Estimated by a model fitted to DFT

ML-r2SCAN+rVV10 predicts that NbN(100) [Fm-3m] grown on BaBr2(100) [Pnma] (remark: this method failed a lab check: work of separation) has an interfacial work of separation of 0.5 J m-2. ML-r2SCAN+rVV10 gives Tc(0001) [P6_3/mmc] grown on SnNb2O6(100) [C2/c] (remark: this method failed a lab check: work of separation) an interfacial work of separation of 1.4 J m-2. ML-r2SCAN+rVV10 predicts that P63/mmc Pt2Si3(10-10) on Pm-3m ScPt3(100) has an interfacial work of separation of 3.5 J m-2. ML-r2SCAN+rVV10 predicts that the Rh(111)–ReO3(110) (rhenium trioxide structure) interface (remark: this method has passed no lab check, and failed one on pairs that react) has an interfacial work of separation of 0.9 J m-2. ML-r2SCAN+rVV10 gives the Zr(0001)–NbSi2(0001) (C40 structure) interface (remark: this method has passed no lab check, and failed one on pairs that react) an interfacial work of separation of 4.2 J m-2. ML-r2SCAN+rVV10 predicts that Li(110) [Im-3m] grown on C(100) [Fd-3m] (remark: this method failed a lab check: work of separation) has an interfacial work of separation of 2.8 J m-2. ML-r2SCAN+rVV10 gives Pbam Ru5Si3(110) on Fd-3m Si(110) (remark: this method failed a lab check: work of separation) an interfacial work of separation of 4.1 J m-2. ML-r2SCAN+rVV10 predicts that KTaO3(110) [Pm-3m] grown on GaAs(110) [F-43m] has an interfacial work of separation of 1.1 J m-2. ML-r2SCAN+rVV10 gives Pd7Se2(10-1) [P2_1/c] grown on Nb2GaC(0001) [P6_3/mmc] an interfacial work of separation of 4.5 J m-2. ML-r2SCAN+rVV10 gives TaAs(001) [I4_1md] grown on Hf2Si(101) [I4/mcm] an interfacial work of separation of 4.8 J m-2. ML-r2SCAN+rVV10 gives P-4m2 InGaP2(100) [zincblende (110)] on Fddd RuGa2(111) an interfacial work of separation of 1.4 J m-2. ML-r2SCAN+rVV10 gives PdGe(011) [Pnma] grown on MgTe2O5(010) [Pbcn] (remark: this method failed a lab check: work of separation) an interfacial work of separation of 0.8 J m-2. ML-r2SCAN+rVV10 predicts that Co2FeAl(110) [Fm-3m] grown on Tc(10-11) [P6_3/mmc] has an interfacial work of separation of 5.2 J m-2. ML-r2SCAN+rVV10 predicts that NdHg(111) [Pm-3m] grown on Cs2O(0001) [R-3m] (remark: this method failed a lab check: work of separation) has an interfacial work of separation of 0.4 J m-2. ML-r2SCAN+rVV10 gives P63/mmc Zn(0001) on Pa-3 ZnSe2(100) (remark: this method failed a lab check: work of separation) an interfacial work of separation of 0.6 J m-2. ML-r2SCAN+rVV10 predicts that MoSi2(110) [I4/mmm] grown on NbB(010) [Cmcm] has an interfacial work of separation of 4.6 J m-2. ML-r2SCAN+rVV10 predicts that C2/m TaAs2(20-1) on P41212 SiO2(001) (remark: this method failed a lab check: work of separation) has an interfacial work of separation of 1.2 J m-2. ML-r2SCAN+rVV10 gives V3Si(100) [Pm-3n] grown on Pb(111) [Fm-3m] an interfacial work of separation of 2.1 J m-2. ML-r2SCAN+rVV10 gives Ba2ZrO4(001) [I4/mmm] grown on Sr2Si(001) [Pnma] an interfacial work of separation of 0.8 J m-2. ML-r2SCAN+rVV10 gives the Be(0001)–Al-terminated Ti3AlC2(0001) (312 MAX structure) interface (remark: this method has passed no lab check, and failed one on pairs that react) an interfacial work of separation of 2.6 J m-2. ML-r2SCAN+rVV10 gives NaI(110) [Fm-3m] grown on Cu3VSe4(110) [P-43m] an interfacial work of separation of 0.6 J m-2. ML-r2SCAN+rVV10 gives Nd2O2Se(0001) [P-3m1] grown on Al2O3(0001) [R-3c] an interfacial work of separation of 1.8 J m-2. ML-r2SCAN+rVV10 gives Ni(111) on Ti-ended CaTiO3(010) (orthorhombic perovskite structure) (remark: this method failed a lab check: a work of adhesion's change between two substrates) an interfacial work of separation of 1.5 J m-2. ML-r2SCAN+rVV10 gives Pt2Si(112) [I4/mmm] grown on La2O3(01-11) [P-3m1] (remark: this method failed a lab check: work of separation) an interfacial work of separation of 1.1 J m-2. ML-r2SCAN+rVV10 gives P63/mmc Be(0001) on R-3m B6P(0001) (remark: this method failed a lab check: work of separation) an interfacial work of separation of 3.4 J m-2. ML-r2SCAN+rVV10 gives Ni2In3(01-11) [P-3m1] grown on TiNb3O6(10-11) [R-3] (remark: this method failed a lab check: work of separation) an interfacial work of separation of 0.9 J m-2. ML-r2SCAN+rVV10 gives P63/mmc Nb2AlC(0001) on P63/mmc Ho(10-11) an interfacial work of separation of 3.4 J m-2. ML-r2SCAN+rVV10 gives HoAs(100) [Fm-3m] grown on Ta2N(10-10) [P-31m] an interfacial work of separation of 2.2 J m-2. ML-r2SCAN+rVV10 gives Im-3m Ra(110) on Fm-3m PtSn2(110) an interfacial work of separation of 1.5 J m-2. ML-r2SCAN+rVV10 predicts that Si(110) [Fd-3m] grown on BaTiO3(010) [Amm2] has an interfacial work of separation of 1.7 J m-2. ML-r2SCAN+rVV10 predicts that Fd-3m PrMg2(111) on Pmmn Cu3Al(100) has an interfacial work of separation of 2.3 J m-2. ML-r2SCAN+rVV10 predicts that Na(110) [Im-3m] grown on W2C(010) [Pbcn] has an interfacial work of separation of 1.9 J m-2.